- InZnSc [P6$_3$/mmc, No. 194]: ML-DFT-r2SCAN wavelength of the reflectance dip 474 nm